Properties predicted by machine learning for real and hypothetical materials (not first-principles results)

| Formula | Theory | Remark | Electron barrier [eV] |
|---|---|---|---|
| Ti0.9Er0.1O1.95–single-layer WS2 interface | ML-r2SCAN with hybrid band edges | a learned potential made the glass; this method failed a lab check; 4f levels left out | 0.2 |
| GeO1.22N0.52–single-layer WS2 interface | ML-r2SCAN with hybrid band edges | a learned potential made the glass; this method failed a lab check | 0.1 |
| Ti0.6In0.4O1.8–single-layer WS2 interface | ML-r2SCAN with hybrid band edges | a learned potential made the glass; this method failed a lab check | 0.3 |
| Ti0.9Ba0.1O1.9–4H-SiC interface | ML-r2SCAN with hybrid band edges | a learned potential made the glass; this method failed a lab check | -0.3 |
| Hf0.7Lu0.3O1.85–4H-SiC interface | ML-r2SCAN with hybrid band edges | a learned potential made the glass; this method failed a lab check | 0.7 |
| amorphous Be0.8Zr0.2O1.2 on GaN | ML-r2SCAN with hybrid band edges | a learned potential made the glass; this method failed a lab check | 2.3 |
| amorphous Al0.5Pd0.5O1.5N0.17 on GaN | ML-r2SCAN with hybrid band edges | a learned potential made the glass; this method failed a lab check | 0.8 |
| Hf2Y2O7–GaN interface | ML-r2SCAN with hybrid band edges | a learned potential made the glass; this method failed a lab check | 1.7 |
| amorphous Al0.9Ga0.1O1.5 on InAlAs2 | ML-r2SCAN with hybrid band edges | a learned potential made the glass; this method failed a lab check | 1.5 |
| Al0.8Y0.2O1.5–single-layer MoS2 interface | ML-r2SCAN with hybrid band edges | a learned potential made the glass; this method failed a lab check | 2.6 |
| Al0.5Dy0.5O1.09N0.27–GaN interface | ML-r2SCAN with hybrid band edges | a learned potential made the glass; this method failed a lab check; 4f levels left out | 1.6 |
| amorphous Si0.6Hf0.4O1.45N0.36 on InGaSb2 | ML-r2SCAN with hybrid band edges | a learned potential made the glass; this method failed a lab check | 3.4 |
| amorphous Al0.8Tm0.2O1.5 on InGaAs2 | ML-r2SCAN with hybrid band edges | a learned potential made the glass; this method failed a lab check; 4f levels left out | 3.0 |
| amorphous Ta0.8Ge0.2O2.2 on monolayer WSe2 | ML-r2SCAN with hybrid band edges | a learned potential made the glass; this method failed a lab check | 0.4 |
| amorphous Nd0.6Sc0.4O1.29N0.14 on InAlAs2 | ML-r2SCAN with hybrid band edges | a learned potential made the glass; this method failed a lab check; 4f levels left out | 1.6 |
| Sm0.7Al0.3O1.09N0.27–GaN interface | ML-r2SCAN with hybrid band edges | a learned potential made the glass; this method failed a lab check; 4f levels left out | 1.3 |
| Sc0.7Pr0.3O1.5–GaN interface | ML-r2SCAN with hybrid band edges | a learned potential made the glass; this method failed a lab check; 4f levels left out | 1.7 |
| Nb0.6Hf0.4O2.3–GaN interface | ML-r2SCAN with hybrid band edges | a learned potential made the glass; this method failed a lab check | 1.0 |
| Hf0.5Zr0.5O1.71N0.19–single-layer MoS2 interface | ML-r2SCAN with hybrid band edges | a learned potential made the glass; this method failed a lab check | 1.9 |
| amorphous Ti0.6Nb0.4O2 on Si | ML-r2SCAN with hybrid band edges | a learned potential made the glass; this method failed a lab check | 0.1 |
| amorphous Sm0.6Si0.4O1.7 on GaN | ML-r2SCAN with hybrid band edges | a learned potential made the glass; this method failed a lab check; 4f levels left out | 2.4 |
| Al0.5Sc0.5O0.6N0.6–GaN interface | ML-r2SCAN with hybrid band edges | a learned potential made the glass; this method failed a lab check | 1.2 |
| Ba0.8Ti0.2O2.06Zr0.23–GaN interface | ML-r2SCAN with hybrid band edges | a learned potential made the glass; this method failed a lab check | 1.8 |
| Ga2Si2O7–Ge interface | ML-r2SCAN with hybrid band edges | a learned potential made the glass; this method failed a lab check | 2.2 |